Every entry in this file is a machine-learned estimate of what the listed functional would return, not a calculated or measured result. Some random noise has been added.

At the ML-estimated r²SCAN level, the interface segregation energy for the Mg-on-Si substitution at the interface that Si(110) forms with ScGe (remark: an idealized interface) is -3.87 eV.
This section concerns the IrSi/SiGe(110) heterointerface hosting the Te_Si substitutional defect (remark: an idealized interface), whose dopant segregation energy in ML-estimated r²SCAN is -1.9 eV.
[ML-estimated r²SCAN] The interfacial segregation energy for the Mn interstitial at the Si(111) face beneath a layer of TiAl (L10) (remark: an idealized interface) is -2.4 eV.
The dopant segregation energy (best interface site relative to the semiconductor interior, negative if the interface is preferred) for the Zn_i defect at the buried interface of YCu<sub>2</sub>-covered Si(111) (remark: an idealized interface), according to ML-estimated r²SCAN, is -2.4 eV.
Result for one Ru atom in an interstitial position at the Si(111) face beneath a layer of YS (remark: an idealized interface), ML-estimated r²SCAN level, interface segregation energy (referenced to the dopant inside the semiconductor, negative if the best interface site attracts it): -1.20 eV.
If you need the dopant segregation energy (best interface site relative to the semiconductor interior, negative if the interface is preferred) for an interstitial Hf atom placed at the ScCu-on-Ge(110) interface (remark: an idealized interface), ML-estimated r²SCAN gives -3.4 eV.
For the In-on-Si substitution where Mo<sub>3</sub>Si meets Si(110) (remark: an idealized interface), we find the ML-estimated r²SCAN interface segregation energy (lowest-energy interface site minus semiconductor bulk site) to be -1.22 eV.
Q: What is the ML-estimated r²SCAN bulk-to-interface transfer energy (dopant energy at the best interface site minus that in the semiconductor) for one Sc atom in an interstitial position at the interface between Cr<sub>3</sub>Si (A15) and Si(001) (remark: an idealized interface)? A: -2.4 eV.
Estimated segregation energy per dopant atom for interstitial Li located at the SiGe(001)/Pd boundary (remark: an idealized interface) (ML-estimated r²SCAN): about -0.6 eV.
For the ZrVSi (relaxed from COD 9008332)/Si(110) heterointerface hosting Sb on a host lattice site (remark: an idealized interface), ML-estimated r²SCAN gives the segregation energy (minimum dopant energy over interface sites minus its energy within the semiconductor) as -0.5 eV.
Turning to the Pt/SiGe(110) heterointerface hosting N on a host lattice site (remark: an idealized interface), the ML-estimated r²SCAN best-site segregation energy amounts to -1.6 eV.
In the ML-estimated r²SCAN description of an interstitial F atom at the SiGe(001) face beneath a layer of Sr (remark: an idealized interface), the energy of segregation (dopant at the optimal interface site minus dopant in the semiconductor) is -3.8 eV.
At the ML-estimated r²SCAN level, the best-site segregation energy (interface minus semiconductor interior) for an interface between K and SiGe(110) containing a substitutional Bi atom (remark: an idealized interface) is -1.8 eV.
The ML-estimated r²SCAN prediction for the segregation energy (energy change on moving the dopant from inside the semiconductor to its most stable interface site) of the Na interstitial located at the Si(111)/WP<sub>2</sub> (relaxed from COD 1537273) boundary (remark: an idealized interface) is -1.73 eV.
The dopant segregation energy (positive if the dopant prefers the semiconductor interior to every interface site) for C on a host lattice site at the buried interface of ScNi<sub>2</sub>Ga (relaxed from COD 1523490)-covered Si(111) (remark: an idealized interface), according to ML-estimated r²SCAN, is -0.5 eV.
